Within ML-r2SCAN+rVV10, cubic magnesium sulfide (100) covered by tetragonal tungsten disilicide (101) (remark: this method failed a lab check) is found to have a work per unit area to separate the interface into two free surfaces of 0.61 J m⁻². P4/mcc TaTe4(100) on F-43m InP(111)B, fit 3 was studied in ML-r2SCAN+rVV10 (remark: this method failed a lab check), where its work per unit area to separate the interface into two free surfaces equals 0.61 J m⁻². Within ML-r2SCAN+rVV10, cubic indium phosphide (111)A covered by monoclinic molybdenum dioxide (10-1), lattice match 2 (remark: this method failed a lab check) is found to have a work per unit area to separate the interface into two free surfaces of 1.01 J m⁻². P-3m1 PtTe2(0001) on R-3c Al2O3(0001) was studied in ML-r2SCAN+rVV10 (remark: this method failed a lab check), where its work per unit area to separate the interface into two free surfaces equals 0.48 J m⁻². tetragonal copper gallium telluride (110) covered by orthorhombic indium monosulfide (010) was studied in ML-r2SCAN+rVV10 (remark: this method failed a lab check), where its work per unit area to separate the interface into two free surfaces equals 0.70 J m⁻². Within ML-r2SCAN+rVV10, tetragonal CdZnTe2 (001) [zincblende (100)] covered by antifluorite lithium oxide (111) (remark: this method failed a lab check) is found to have a work per unit area to separate the interface into two free surfaces of 0.56 J m⁻². hexagonal zinc oxide (0001)B covered by cubic scandium oxide (100), lattice match 2 was studied in ML-r2SCAN+rVV10 (remark: this method failed a lab check), where its work per unit area to separate the interface into two free surfaces equals 2.39 J m⁻². orthorhombic barium chloride (100) covered by hexagonal Zr5Si3 (10-10) was studied in ML-r2SCAN+rVV10 (remark: this method failed a lab check), where its work per unit area to separate the interface into two free surfaces equals 1.01 J m⁻². Within ML-r2SCAN+rVV10, cubic hafnium dodecaboride (111) covered by trigonal SrGeTeO6 (11-22) (remark: this method failed a lab check) is found to have a work per unit area to separate the interface into two free surfaces of 3.08 J m⁻². Pm-3m LaCd(100) on Fd-3m LaPt2(100) was studied in ML-r2SCAN+rVV10 (remark: this method failed a lab check), where its work per unit area to separate the interface into two free surfaces equals 2.76 J m⁻². hexagonal ruthenium (0001) covered by hexagonal Ti2AlC (0001) was studied in ML-r2SCAN+rVV10 (remark: this method failed a lab check), where its work per unit area to separate the interface into two free surfaces equals 5.57 J m⁻². Within ML-r2SCAN+rVV10, P4/mmm SrNb4O6(001) on C2/c Bi2Se3O10(110), fit 2 (remark: this method failed a lab check) is found to have a work per unit area to separate the interface into two free surfaces of 1.17 J m⁻². Within ML-r2SCAN+rVV10, rhombohedral molybdenum disulfide (0001) covered by tetragonal Nb5Se4 (110) (remark: this method failed a lab check) is found to have a work per unit area to separate the interface into two free surfaces of 0.51 J m⁻². orthorhombic calcium zirconate (010) covered by cubic lead sulfide (111) was studied in ML-r2SCAN+rVV10 (remark: this method failed a lab check), where its work per unit area to separate the interface into two free surfaces equals 0.76 J m⁻². Within ML-r2SCAN+rVV10, tetragonal BST50 (110) [perovskite (100)] covered by tetragonal silver aluminum selenide (101) (remark: this method failed a lab check) is found to have a work per unit area to separate the interface into two free surfaces of 1.03 J m⁻². Within ML-r2SCAN+rVV10, cubic zirconium oxysulfide (110) covered by rhombohedral sodium lutetium sulfide (10-14) (remark: this method failed a lab check) is found to have a work per unit area to separate the interface into two free surfaces of 0.96 J m⁻².